Estimates only: a machine-learned model predicted what each named method would give, and no value below is a calculation or measurement. Some random noise has been added.

Note that the ML-predicted r2SCAN relaxed work of adhesion for an overlayer of Al(111) on rhombohedral trifluoride-type AlF3(01-12) with 4.9 atoms of B per square nanometre at the buried interface (remark: not checked against measurements) is 0.7 J/m2.
The value we adopt for the ML-predicted HSE06 association energy (energy released on pairing, with all species neutral) of one Sb atom in place of a host S atom and Sc on the Mo sublattice in adjacent positions in the monolayer MoS2 lattice is 0.7 eV.
For an extra Au atom between lattice sites next to the Sc interstitial in SiGe, ordered as zinc blende (the real alloy is random), we find the ML-predicted HSE06 neutral complex binding energy to be about 2.1 eV.
With the ML-predicted r2SCAN functional, the relaxed work of separation for Al(001) on rock salt-type MgO(001) with 1.0e15 S atoms per square centimetre between them (remark: not checked against measurements) works out to 0.05 J/m2.
Property: work of separation; system: Au(001) on α-cristobalite-type SiO2(101) with 10.6 O atoms per square nanometre between them (remark: this method failed a lab check: a work of adhesion's change between two substrates); ML-predicted r2SCAN+rVV10 value: 0.3 J/m2.
The complex binding energy (sum of the two neutral formation energies minus that of the neutral pair) for the 1NN complex of interstitial Co with a vacancy left by a missing Se atom in bulk 2H-WSe2, according to ML-predicted HSE06, is about 2.0 eV.
For Nb at an interstitial site at the interface between Hf3Rh5 and Ge(001) (remark: an idealized interface), ML-predicted r2SCAN gives the segregation energy per dopant atom as -2.7 eV.
In the case of one Au atom in an interstitial position paired with Si substituting for O at nearest-neighbour distance in Y2O3 (Ia-3), the defect binding energy (pair and separate parts all uncharged, positive means bound) from ML-predicted HSE06 is about 2.3 eV.
Based on ML-predicted HSE06, the pairing energy (isolated neutral defects minus neutral pair, positive if bound) for the 1NN complex of La on the Si sublattice with interstitial Na in SiGe, ordered as zinc blende (the real alloy is random) is estimated at 1.81 eV.
Going by ML-predicted r2SCAN, the segregation energy (negative when the best interface site is more stable than a site inside the semiconductor) for B on the Si sublattice placed at the BaSi6-on-Si(001) interface (remark: an idealized interface) should be -0.50 eV.
